Machine-learning estimates, not calculations

Within ML-r²SCAN+rVV10, Pm-3m YB6(111) on F-43m BAs(100) (remark: this method failed a lab check: work of separation) is found to have a separation work of 1.75 J m⁻².
Within ML-r²SCAN+rVV10, a hexagonal MnAs(10-11)/α-W(111) junction is found to have a separation work of 3.52 J m⁻².
Within ML-r²SCAN+rVV10, a cubic LaH2(111)/rhombohedral RbDyO2(10-14) junction (remark: this method failed a lab check: work of separation) is found to have a separation work of 0.94 J m⁻².
a cubic Ca(100)/orthorhombic Ba2PdF6(100) junction was studied in ML-r²SCAN+rVV10 (remark: this method failed a lab check: work of separation), where its separation work equals 2.93 J m⁻².
a cubic Laves phase ScNi2(111)/hexagonal Na3P(10-10) junction was studied in ML-r²SCAN+rVV10 (remark: this method failed a lab check: work of separation), where its separation work equals 1.79 J m⁻².
a Sc(0001)/MoC(10−11) (tungsten carbide type) stack was studied in ML-r²SCAN+rVV10 (remark: this method has passed no lab check, and failed one on pairs that react), where its ideal work of separation (W_sep) equals 3.76 J m⁻².
P-421c Pd4Se(100) on Pm-3m MgPd(111) was studied in ML-r²SCAN+rVV10, where its separation work equals 3.37 J m⁻².
Within ML-r²SCAN+rVV10, a B20 PdGa(111)/tetragonal YB4(100) junction is found to have a separation work of 2.94 J m⁻².
Within ML-r²SCAN+rVV10, P21/c Co2Al9(001) on I-4 Ni3P(110) is found to have a separation work of 3.11 J m⁻².
Within ML-r²SCAN+rVV10, a trigonal IrGe4(0001)/monoclinic MoO2(010) junction is found to have a separation work of 1.19 J m⁻².
a pyrochlore Bi2Ir2O7(100)/ferroelectric orthorhombic HfO2(100) junction was studied in ML-r²SCAN+rVV10 (remark: this method failed a lab check: work of separation), where its separation work equals 1.43 J m⁻².
a tetragonal Zr5Te4(100)/cubic Sc3InN(110) junction was studied in ML-r²SCAN+rVV10, where its separation work equals 1.02 J m⁻².